Estimated by a model fitted to DFT

Q: What does surrogate r2SCAN+rVV10 give for a Fm-3m RbI(110)/Im-3 IrAs3(110) stack?
A: The work of separation is 0.55 J/m2.

Q: What does surrogate r2SCAN+rVV10 give for a Pm-3m PrHg(110)/Fm-3m LaTe(100) stack?
A: The work of separation is 1.09 J/m2.

Task: estimate the surrogate r2SCAN+rVV10 result for P6/mmm TaB2(10-11) on I-4 Ni3P(100).
Answer: work of separation 3.28 J/m2

Task: estimate the surrogate r2SCAN+rVV10 result for Pm-3m FeCo(110) on Pnma Sr3GeO(100) (remark: this method failed a lab check: work of separation).
Answer: work of separation 1.29 J/m2

Task: estimate the surrogate r2SCAN+rVV10 result for Fm-3m NiO(100) on I4/mmm Rb2HgO2(110).
Answer: work of separation 0.68 J/m2

Task: estimate the surrogate r2SCAN+rVV10 result for a P6_3/mmc Ta4AlC3(0001)/Fddd BaAu2P4(001) stack (remark: this method failed a lab check: work of separation).
Answer: work of separation 3.43 J/m2

Q: What does surrogate r2SCAN+rVV10 give for an I4_1/amd MoB(001)/R-3m Sb(0001) stack?
A: The work of separation is 1.4 J/m2.

Task: estimate the surrogate r2SCAN+rVV10 result for Mg(0001) bonded to TiSi-ended Ti5Si3(0001) (Mn5Si3 structure) (remark: this method has passed no lab check, and failed one on pairs that react).
Answer: work of separation 1.81 J/m2

Task: estimate the surrogate r2SCAN+rVV10 result for P-3m1 ZrTe2(0001) on P-31m Ta2N(0001).
Answer: work of separation 1.78 J/m2

Task: estimate the surrogate r2SCAN+rVV10 result for a P6_222 NbGe2(10-10)/F-43m SiGe(110) stack (remark: this method failed a lab check: work of separation).
Answer: work of separation 2.24 J/m2

Q: What does surrogate r2SCAN+rVV10 give for Pm-3m HfRu(110) on R-3m KLaTe2(10-14) (remark: this method failed a lab check: work of separation)?
A: The work of separation is 1.43 J/m2.

Task: estimate the surrogate r2SCAN+rVV10 result for an I4_1md TaAs(001)/Pm-3m ZrRh3(110) stack.
Answer: work of separation 4.92 J/m2

Q: What does surrogate r2SCAN+rVV10 give for a P6_3/mmc Ti(10-11)/Pnma FeB(210) stack?
A: The work of separation is 4.39 J/m2.

Q: What does surrogate r2SCAN+rVV10 give for an I4/mcm Pt3Ge(101)/P4_2/mnm TaO2(110) stack?
A: The work of separation is 1.67 J/m2.

Task: estimate the surrogate r2SCAN+rVV10 result for a F-43m NiMnSb(110)/Pm-3m ScPt3(100) stack.
Answer: work of separation 3.5 J/m2

Task: estimate the surrogate r2SCAN+rVV10 result for a P4/mbm Hf3Si2(100)/P4_132 Ta3Al2C(100) stack.
Answer: work of separation 5.12 J/m2